Properties predicted by machine learning for known or invented materials

KTa0.5Sb0.5O3/SrSnO3 heterojunction grown on PrScO3(001) by an ML model of a dielectric-dependent hybrid + SOC (remark: this method failed a lab check) => CBO (second layer − the first layer) -0.57 eV